* TiNi/AlGaN2 (000-1): ML-r²SCAN interfacial energy -0.76 J/m²
* Au5Sn/GaAs (100): ML-r²SCAN interfacial energy 0.38 J/m²
* NbRh3/AlN (000-1): ML-r2SCAN with HSE06 band edges (remark: this method failed a lab check) n-type Schottky barrier height 2.31 eV
* TiN (001)/CaMoO4 (112): ML-r2SCAN+rVV10 (remark: this method failed a lab check) reversible work per unit area to separate the interface into two free surfaces 0.98 J/m²
* BaEr3Ni7Ge7 (P4/nmm, no. 129): ML-r²SCAN (remark: 4f levels left out) predicted VBM–CBM gap 0.00 eV
* Ge5Te2S8 (P-4), (100) surface: ML-r²SCAN E_surf 0.37 J/m²
* OsTe2(001) slab (Pnma, no. 62), from the bulk band edges: ML-r²SCAN VBM depth below vacuum 4.71 eV
* Ba3La/amorphous HfO2 interface: ML-r²SCAN (remark: a learned potential made the glass) work of separation W_sep without relaxation 2.63 J/m²
* KTa0.75Nb0.25O3/KTa0.5Sb0.5O3, pseudomorphic on LaInO3(001): an ML model of a dielectric-dependent hybrid with spin–orbit coupling (remark: this method failed a lab check) valence band discontinuity ΔEv (positive if higher in the first layer) 0.36 eV
* GeCoF4 (Cmmm, no. 65): ML-HSE ion-clamped dielectric constant 2.70
* RbYS2 (10-14)/Cu2ZnSnS4 (100) heterojunction: ML-r2SCAN+rVV10 with HSE06 band edges valence band discontinuity ΔEv (positive if higher in the film) -0.01 eV
* SrHfSnS5 (P2_1/c, no. 14): ML-HSE predicted VBM–CBM gap 1.92 eV
* GaAlTe3 (R3c, no. 161): ML-r²SCAN shear elastic modulus 19.7 GPa
* CsKNaBP2 (P4/nmm, no. 129), antisite phosphorus on the sodium sublattice, at the chemical potential limit most favorable to the defect: ML-r2SCAN with HSE06 band edges (remark: further charges may be stable) ΔHf (EF = E_VBM + Eg/2) 2.01 eV
* Ba2CaUO6(101) slab (P2_1/c, no. 14), from the bulk band edges: ML-HSE VBM depth below vacuum 4.84 eV
* SrCaCoO4 (P-1, no. 2): ML-r2SCAN+U effective mass (holes) 12.6 m0
* Rb2KPaTe4 (P2/m, no. 10): ML-r2SCAN+rVV10 effective mass (holes) 1.38 m0
* CaMn2Si2PbO8(130) slab (Cmcm, no. 63), from the bulk band edges: ML-HSE VBM depth below vacuum 5.77 eV
* amorphous Al74Si21Sc5 oxynitride with 49% N: ML-r2SCAN+rVV10 (remark: a learned potential made the glass) elastic modulus 190 GPa
* SrTi0.75Ge0.25O3/K0.5Na0.5SbO3 on KTa0.75Nb0.25O3(001): an ML model of a dielectric-dependent hybrid with spin–orbit coupling (remark: this method failed a lab check) conduction band discontinuity ΔEc (positive if higher in the second layer) -2.19 eV
* Zr (0001)/RuO2 (100): ML-r2SCAN+rVV10 (remark: this method failed a lab check) reversible work per unit area to separate the interface into two free surfaces 6.08 J/m²
* Sr5Sn2As6(010) slab (Pbam, no. 55): ML-r²SCAN E_surf 0.66 J/m²
* Zr4Al3Ge (Pmm2), (111) surface: ML-r²SCAN WF 4.19 eV
* Sr2Ni3O8 (C2/m), (201) surface, from the bulk band edges: ML-HSE VBM depth below vacuum 6.04 eV
* NaGdO2 (P2_1/c, no. 14), gadolinium self-interstitial: ML-HSE (remark: further charges may be stable) (+1/0) donor level above the valence band 4.75 eV
* Al0.71Hf0.15Si0.14O1.65 glass: ML-r2SCAN+rVV10 (remark: a learned potential made the glass) per-atom formation energy -3.26 eV atom⁻¹
* K2TaSbO6 (P2): ML-r²SCAN average electron effective mass 0.66 m0
* BL NbPS4: ML-r2SCAN+rVV10 (remark: this method failed a lab check) energy per unit area required to separate the layers 0.257 J/m²
* SrCdFe4Ag8Sn2O16 (P2_1/m, no. 11): ML-HSE predicted VBM–CBM gap 2.08 eV
* LiMoAsS(01-15) slab (R3m, no. 160): ML-r2SCAN+rVV10 E_surf 1.39 J/m²
* MoNSeO7 (P21): ML-r2SCAN+rVV10 formation energy -1.08 eV atom⁻¹
* MgInGa2 (P4/mmm): ML-r²SCAN predicted VBM–CBM gap 0.00 eV